Rough figures, taken from calculations and perturbed at random.

For As on Ge's site in rutile GeO2 (P42/mnm), approximate PBE0 gives the trap level Et − Ev (+1/-1) as 3.44 eV.
Q: What is the approximate r²SCAN migration barrier in all three dimensions for oxygen-vacancy-assisted migration of oxygen-site nitrogen in zircon-type ZrSiO4 (I41/amd, No. 141, charge state -1) (remark: At the highest saddle the closed shell isn't the lowest electronic state)? A: 4.15 eV.
The approximate HSE06 prediction for the valence band discontinuity ΔEv (positive if higher in Al0.5Ga0.5As) of the interface of Al0.5Ga0.5As on GaAs(001) is -0.21 eV.
The approximate HSE06 value of the trap depth Ec − Et (+2/+1) for a titanium-for-hafnium substitution paired with a magnesium-for-hafnium substitution in HfZrO4 (Pc, No. 7, chemically ordered alloy) (remark: the host may rearrange around Mg_Hf–Ti_Hf(+2); the host may rearrange around Mg_Hf–Ti_Hf(+1)) is 5.70 eV.
In approximate r²SCAN, the migration barrier in all three dimensions associated with silver diffusing interstitially in cuprite Cu2O (Pn-3m, No. 224, charge state +1) (remark: The lowest form's or the saddle's largest moves, in the smaller cell and then in HSE06, add up to over 0.8 Å, so HSE06's value is less sure) is 0.52 eV.
Method: approximate r²SCAN; property: E_bind for B_Ge^-1 + O_i^0 → (B_Ge-O_i)^-1 (positive = bound); structure: an interstitial oxygen atom paired with a boron substitutional in Ge; value: 1.27 eV.
Approximate r²SCAN | carbon in nickel at 650 K | free energy change per solute atom on segregation from the bulk to grain boundaries | -0.6 eV
Next is carbon diffusing interstitially in zinc-blende BN (F-43m, No. 216, charge state 0), where approximate r²SCAN puts the migration barrier in all three dimensions at 2.02 eV.
We consider a tin-for-gallium substitution paired with a gallium antisite on the arsenic site in GaAs (remark: Ga_As–Sn_Ga(0) can rearrange into a lower defect), for which the approximate HSE06 E_bind for neutral pair from neutral constituents (positive = bound) is about 1.41 eV.
For the SrSn (010) (Cmcm)/InSb (110) (F-43m) interface (remark: this method failed a lab check: work of separation), approximate r2SCAN+rVV10 gives the work of interfacial separation as 0.34 J/m2.
